# Surrogate-model predictions for materials that may not exist (not first-principles results)

[ML-r2SCAN+rVV10] melt-quenched amorphous GeSbS (atomic ratio Ge:Sb:S = 12:37:51) (remark: a learned potential made the glass): energy of formation ΔEf = -0.2 eV atom⁻¹
[ML-r2SCAN] Er6MgSc3Al6In2 (I4/mmm): ħω_p = 2.1 eV
[ML-r2SCAN] Mo3Al (Pm-3n), (110) surface: E_surf = 3.1 J m-2
[ML-r2SCAN+rVV10] melt-quenched amorphous Sc–Si–O (31.7 at.% Sc, 6.9 at.% Si and 61.4 at.% O) (remark: a learned potential made the glass): energy of formation ΔEf = -3.6 eV atom⁻¹
[ML-r2SCAN] CsLaSiO4 (P212121), (100) surface: VBM depth below vacuum = 4.3 eV
[ML-r2SCAN+rVV10] 1L-BiOCl/Cr(110) interface: unrelaxed separation energy per unit area = 1.5 J m-2
[an ML model of a dielectric-dependent hybrid+SOC] PbSn0.75Zr0.25O3/LaIn0.5Ga0.5O3 interface, (001) orientation, at the in-plane lattice constant of La0.5Bi0.5LuO3 (remark: this method failed a lab check): electron barrier from PbZr0.25Sn0.75O3 into LaGa0.5In0.5O3 = 0.9 eV
[ML-HSE06+SOC] AlAs0.125P0.8125Sb0.0625/In0.0625Ga0.9375P0.625Sb0.375 on GaAs(110) (remark: this method failed a lab check): hole barrier from AlAs0.125P0.8125Sb0.0625 into In0.0625Ga0.9375P0.625Sb0.375 = -0.9 eV